Estimates for ideal, clean interfaces

crystal & functional & remark & work of separation W$_{sep}$ [J/m^2] \\
\hline
Fm-3m Ni(100) on Pnma LaInO3(100) & estimated r2SCAN+rVV10 & this method failed a lab check: work of separation & 2 \\